{"formula": "In0.125Al0.3125Ga0.5625N–Zn0.9375Cd0.0625O heterointerface (substrate: GaN(0001))", "xc": "ML-HSE06 + spin-orbit coupling", "remark": "this method failed a lab check", "hole barrier from the first layer into the second layer [eV]": -0.21}
{"formula": "In0.375Al0.625P0.9375Sb0.0625–In0.125Ga0.875As0.25Sb0.75 heterointerface (substrate: InP(001))", "xc": "ML-HSE06 + spin-orbit coupling", "remark": "this method failed a lab check", "hole barrier from the first layer into the second layer [eV]": -1.06}
{"formula": "Ga0.5625In0.4375As–Mg0.6875Cd0.3125Se heterointerface (substrate: InP(110))", "xc": "ML-HSE06 + spin-orbit coupling", "remark": "this method failed a lab check", "hole barrier from the first layer into the second layer [eV]": 1.45}
{"formula": "Ga0.1875In0.8125As–Ga0.0625In0.9375As heterointerface (substrate: InP(001))", "xc": "ML-HSE06 + spin-orbit coupling", "remark": "this method failed a lab check", "hole barrier from the first layer into the second layer [eV]": -0.04}
{"formula": "Ga0.4375Al0.5625As–Ge heterointerface (substrate: GaAs(001))", "xc": "ML-HSE06 + spin-orbit coupling", "remark": "this method failed a lab check", "hole barrier from the first layer into the second layer [eV]": -0.94}
{"formula": "Ge0.78125Si0.21875–AlAs heterointerface (substrate: In0.75Ga0.25P(110))", "xc": "ML-HSE06 + spin-orbit coupling", "remark": "this method failed a lab check", "hole barrier from the first layer into the second layer [eV]": 1.08}
{"formula": "Ga0.5625In0.4375As–In0.875Ga0.125As0.5P0.5 heterointerface (substrate: InP(001))", "xc": "ML-HSE06 + spin-orbit coupling", "remark": "this method failed a lab check", "hole barrier from the first layer into the second layer [eV]": 0.18}
{"formula": "In0.625Al0.375As0.375P0.625/AlSb on GaSb(001)", "xc": "ML-HSE06 + spin-orbit coupling", "remark": "this method failed a lab check", "hole barrier from the first layer into the second layer [eV]": -0.41}